{"compound": "orthorhombic SmTaON2", "space_group": "#19", "method": "ML-r2SCAN", "widest phononic band gap [cm⁻¹]": 26}